Output of a DFT surrogate for real and hypothetical materials (not first-principles results)

ML-r2SCAN+rVV10 with HSE06 band edges predicts that the R3m nickel(II) sulfide (10-11)/F-43m zinc sulfide (110) interface (remark: this method failed a lab check) has an n-type barrier height of 1.85 eV.